intermetallic Pt₃Ga [Pm-3m]; ML-r2SCAN+rVV10; predicted Eg: 0.00 eV